Estimated by a model fitted to DFT

The rhenium–zinc complex (ReSi–ZnSi) in diamond cubic elemental silicon (Fd$\bar{3}$m, No. 227) was studied in ML-estimated HSE06, where its binding energy (positive if they attract) (Re_Si(+1) + Zn_Si(-1) → Re_Si–Zn_Si(0)) equals 2.19 eV.

Within estimated HSE06, the iron–sulfur complex (FeHf–SO) in baddeleyite-type hafnium dioxide is found to have a binding energy (positive if they attract) (Fe_Hf(-1) + S_O(+2) → Fe_Hf–S_O(+1)) of 1.58 eV.

The gallium–rhenium complex (GaN–ReGa) in wurtzite gallium(III) nitride (P6$_3$mc, No. 186) was studied in estimated HSE06, where its binding energy (positive if they attract) (Ga_N(-1) + Re_Ga(0) → Ga_N–Re_Ga(-1)) equals 2.44 eV.

Within estimated HSE06, P on Si's site next to a vacancy of C in 3C-SiC (F-43m) is found to have a binding energy (positive if they attract) (P_Si(+1) + v_C(+2) → P_Si–v_C(+3)) of -0.74 eV.

The arsenic–calcium complex (AsO–CaGa) in beta-gallia was studied in ML-predicted HSE06, where its binding energy (positive if they attract) (As_O(+5) + Ca_Ga(-1) → As_O–Ca_Ga(+4)) equals 2.55 eV.